Predictions of a model fitted to DFT for real and hypothetical materials:

We ran ML-r²SCAN+rVV10 on trigonal K3AtCl2 (space group P-3m1) and found that its mh* (ab plane) is 1.33 m_e. When MgSe2O6F2 (space group P-3) is calculated with ML-r²SCAN+rVV10, the mh* (ab plane) is 7.6 m_e. When rhombohedral Pb3(AsO4)2 (space group R-3m) is calculated with ML-DFT-r2SCAN, the mh* (ab plane) is 2.16 m_e. When tetragonal ZnNiGe2O6 (space group P42/m) is calculated with ML-r²SCAN+U, the mh* (ab plane) is 7.2 m_e. When trigonal KCoAs (space group P31) is calculated with ML-r²SCAN+rVV10, the mh* (ab plane) is 3.8 m_e. When NaTl2VSe4 (space group I-42m) is calculated with ML-r²SCAN+rVV10, the mh* (ab plane) is 0.77 m_e. We ran ML-DFT-r2SCAN on rhombohedral CuOsF6 (space group R-3) and found that its mh* (ab plane) is 5.3 m_e. We ran ML-DFT-r2SCAN on rhombohedral EuPdF6 (space group R-3) and found that its mh* (ab plane) is 7.9 m_e. When tetragonal Rb5Cl4Br (space group I4/mmm) is calculated with ML-r²SCAN+rVV10, the mh* (ab plane) is 2.62 m_e. We ran ML-DFT-r2SCAN on trigonal NaLiNb2Te4 (space group P-3m1) and found that its mh* (ab plane) is 0.83 m_e. We ran ML-DFT-r2SCAN on hexagonal Dy3CuGeO7 (space group P63) and found that its mh* (ab plane) is 3.8 m_e. When ScH2I (space group R-3m) is calculated with ML-r²SCAN+rVV10, the mh* (ab plane) is 0.142 m_e. When tetragonal Cs3ZnH5 (space group I4/mcm) is calculated with ML-DFT-r2SCAN, the mh* (ab plane) is 0.85 m_e. We ran ML-r²SCAN+rVV10 on K3AuSe2 (space group R-3c) and found that its mh* (ab plane) is 8.7 m_e. When rhombohedral Mg2Ge4Pt2Se7F14 (space group R-3) is calculated with ML-DFT-r2SCAN, the mh* (ab plane) is 4.4 m_e. When tetragonal KLiZn2O3 (space group P42/mnm) is calculated with ML-DFT-r2SCAN, the mh* (ab plane) is 3.2 m_e.